Values estimated by a neural network for known or invented materials (not first-principles results):

* Ba₃LaSi₈C₁₆ (space group P4mm, tetragonal): ML-HSE06 predicted band gap Eg 0.00 eV
* Tl₃Ni₄InO₁₄ (space group R-3m, rhombohedral): ML-HSE06 predicted band gap Eg 1.77 eV
* Ba₂Mg(AlO₃)₂ (space group R-3m, rhombohedral): ML-HSE06 predicted band gap Eg 5.66 eV
* Rb2ZrSe4 (space group Pbca): ML-HSE06 predicted band gap Eg 2.21 eV